A fitted model's guesses for materials that may not exist:

Q: What does ML-r²SCAN and r²SCAN+rVV10 give for Cd2Zn2SSe3 in C2?
A: The ε_ion is 3.34.

Task: estimate the ML-HSE06 result for a (100) slab of BaO4Tm2 in Pnma (from the bulk band edges) (remark: 4f levels left out).
Answer: EA -1.00 eV

Task: estimate the ML-r²SCAN+rVV10 result for InSc5Se5 in C2/m.
Answer: spectral extent of optical hyperbolicity 0.000 eV

Q: What does ML-r²SCAN give for CuSb12Sn3 in Pbcm?
A: The Fermi-level density of states is 0.333 per eV per atom.

Q: What does ML-r²SCAN give for Cu3In2LaPd6Sc4Sn4 in I-42m?
A: The imaginary part of the interband dielectric function at 0.5 eV is 26.8.

Task: estimate the ML-r²SCAN+rVV10 result for GaVSe3 in P21/m.
Answer: elastic constant C33 44 GPa

Task: estimate the ML-r²SCAN result for Ba3Co2Mg in P4/mmm.
Answer: Fermi-level density of states 0.612 per eV per atom

Q: What does ML-r²SCAN+rVV10 give for a V(110)/MoN(10−11) stack?
A: The equilibrium interface separation deq is 1.50 Å.

Q: What does ML-r²SCAN with HSE06 band edges give for Cl_O in BrO6ScSr in P312 (remark: further charges may be stable)?
A: The E_CBM - E(0/+) is 1.40 eV.

Q: What does ML-r²SCAN+rVV10, against HSE06's band edges give for O_i in AsInSeZn in R3m?
A: The ionization energy of the deepest defect level, measured from the nearer band edge is 0.238 eV.

Q: What does ML-r²SCAN give for AuIn3Sc3Sn2 in P-62m?
A: The reflectivity at 633 nm is 54.8 %.

Q: What does ML-r²SCAN give for CdMg2N10P2Sn2Zn3 in P-1 (temp. 300 K)?
A: The frequency at which the normalised accumulated lattice thermal conductivity reaches 90% is 122 cm⁻¹.

Task: estimate the ML-r²SCAN+rVV10 and r²SCAN result for O5SeTe in P-1.
Answer: integrated intensity of the strongest infrared absorption band 1165 km/mol

Q: What does ML-r²SCAN give for Ag8BiGe2In8Pb2Se in P4/mmm?
A: The density of states at the Fermi energy is 0.337 per eV per atom.

Q: What does ML-r²SCAN + spin-orbit coupling give for Be8H4Cl2N2 in C2/c?
A: The valence-band linear Rashba/Dresselhaus spin-splitting coefficient is 0.0000 eV Å.

Q: What does ML-r²SCAN give for Be9Cr2Sn in P4/mmm?
A: The Fermi-level density of states is 0.233 per eV per atom.